Surrogate-model predictions

Fm-3m Pt(110) on Pm-3m BaSnO3(100) by surrogate r2SCAN+rVV10 (remark: this method failed a lab check: work of separation) -> work of interfacial separation 2.01 J/m2
Fm-3m PbSe(100) on P-3m1 MgCl2(0001) by surrogate r2SCAN+rVV10 -> work of interfacial separation 0.23 J/m2
NiSb (10-11) on LaOCl (001) by surrogate r2SCAN+rVV10 (remark: this method failed a lab check: work of separation) -> work of interfacial separation 0.52 J/m2
HfW2 (111) on CaTe (100) by surrogate r2SCAN+rVV10 (remark: this method failed a lab check: work of separation) -> work of interfacial separation 1.56 J/m2
BaPdS2 (010) on InGaN2 (110) [wurtzite (10-10)] by surrogate r2SCAN+rVV10 -> work of interfacial separation 1.6 J/m2
LaSb (100) on Ti3AlC2 (0001) by surrogate r2SCAN+rVV10 -> work of interfacial separation 2.34 J/m2
TiRe (100) on RbErO2 (10-14) by surrogate r2SCAN+rVV10 (remark: this method failed a lab check: work of separation) -> work of interfacial separation 1.46 J/m2
FeAl3Si2 (100) on BeSe (110) by surrogate r2SCAN+rVV10 (remark: this method failed a lab check: work of separation) -> work of interfacial separation 0.77 J/m2
LaPt2 (110) on Mg (10-10) by surrogate r2SCAN+rVV10 -> work of interfacial separation 2.47 J/m2
V(110) on Ta-ended TaN(0001) (ε-TaN structure) by surrogate r2SCAN+rVV10 (remark: this method has passed no lab check, and failed one on pairs that react) -> work of separation (WoS) 5.52 J/m2
P6222 TaGe2(10-11) on I4/mcm CuAl2(110) by surrogate r2SCAN+rVV10 -> work of interfacial separation 2.49 J/m2
Cu(001) on B-ended Ta2B(001) (CuAl2 structure) by surrogate r2SCAN+rVV10 (remark: this method has passed no lab check, and failed one on pairs that react) -> work of separation (WoS) 3.86 J/m2
Fe (100) on Bi2O2Te (101) by surrogate r2SCAN+rVV10 (remark: this method failed a lab check: work of separation) -> work of interfacial separation 1.62 J/m2
Nb3S4 (11-20) on NbP (001) by surrogate r2SCAN+rVV10 -> work of interfacial separation 2.51 J/m2
MgB2 (10-10) on LaOS (201) by surrogate r2SCAN+rVV10 (remark: this method failed a lab check: work of separation) -> work of interfacial separation 1.82 J/m2
Pd (111) coating on Al-terminated Ti2AlN (0001) (211 MAX structure) by surrogate r2SCAN+rVV10 (remark: this method has passed no lab check, and failed one on pairs that react) -> work of separation (WoS) 4.63 J/m2